Y4SnAsSe2 (space group P213) by ML-r²SCAN => Drude plasma energy ħΩ_p 2.87 eV
La7Cr5Sn2Pt4W3 (space group P4/nmm) by ML-r²SCAN => Drude plasma energy ħΩ_p 1.92 eV
Ag2MoZn8 (space group No. 12) by ML-r²SCAN => Drude plasma energy ħΩ_p 4.08 eV
Zn2Pt3Cu (space group No. 123) by ML-r²SCAN => Drude plasma energy ħΩ_p 7.04 eV
Mo3TiC2As2 (space group No. 156) by ML-r²SCAN => Drude plasma energy ħΩ_p 4.03 eV
V3Rh7 (space group C2/m) by ML-r²SCAN => Drude plasma energy ħΩ_p 3.80 eV
Li4Ca6V3In5 (space group C2221) by ML-r²SCAN => Drude plasma energy ħΩ_p 1.44 eV
MgPtHf (space group No. 189) by ML-r²SCAN => Drude plasma energy ħΩ_p 3.59 eV
Bi3Pt4Ca2Ge (space group No. 115) by ML-r2SCAN+rVV10 => Drude plasma energy ħΩ_p 3.99 eV
Sc5SnSe5 (space group C2/m) by ML-r²SCAN => unscreened plasma frequency ωp from the r²SCAN functional 2.59 eV
Pt3ScCa2Ge4 (space group No. 143) by ML-r²SCAN => Drude plasma energy ħΩ_p 3.72 eV
Pt4Ir2OsNi2Co (space group No. 99) by ML-r²SCAN => Drude plasma energy ħΩ_p 4.85 eV
Hf4SnC2Li (space group P-6m2) by ML-r²SCAN => Drude plasma energy ħΩ_p 3.99 eV
CuRhCaSr (space group No. 38) by ML-r²SCAN => Drude plasma energy ħΩ_p 2.14 eV
PdMg2Si2 (space group No. 127) by ML-r²SCAN => Drude plasma energy ħΩ_p 4.42 eV
Zn3Zr (space group No. 225) by ML-r²SCAN => Drude plasma energy ħΩ_p 4.97 eV
Sr2AuIn5 (space group Cmcm) by ML-r²SCAN => Drude plasma energy ħΩ_p 3.23 eV
Rh4InNp4Mg (space group No. 119) by ML-r²SCAN => Drude plasma energy ħΩ_p 1.72 eV
In3Rh2Cu (space group No. 164) by ML-r²SCAN => Drude plasma energy ħΩ_p 5.29 eV
Sc2Ir3Sn (space group Amm2) by ML-r²SCAN => Drude plasma energy ħΩ_p 3.79 eV
RhPdTe6 (space group No. 148) by ML-r2SCAN+rVV10 => Drude plasma energy ħΩ_p 4.05 eV
Pt9Rh7Ta4 (space group No. 123) by ML-r²SCAN => Drude plasma energy ħΩ_p 3.45 eV
eta-Ni2Nb3Si by ML-r²SCAN => Drude plasma energy ħΩ_p 1.60 eV
CuHf2As (space group No. 164) by ML-r²SCAN => Drude plasma energy ħΩ_p 3.70 eV